# Values estimated by a neural network for known or invented materials (not first-principles results)

Calculations on a film of Rh(001) on C(111) (diamond structure) with ML-r²SCAN+rVV10 with HSE06 band edges yield a barrier height ΦBn of 4.04 eV. With ML-r²SCAN+rVV10 with HSE06 band edges, we obtain for TiN(001) on MgCO3(10−14) (calcite structure) a barrier height ΦBn of 1.39 eV. With ML-r²SCAN+rVV10 with HSE06 band edges, we obtain for a film of Cu₃Au(111) on InTaO₄(−111) (wolframite structure) a barrier height ΦBn of 2.16 eV. Calculations on a film of Au(001) on MgCO₃(10−14) (calcite structure) with ML-r²SCAN+rVV10 with HSE06 band edges yield a barrier height ΦBn of 3.32 eV.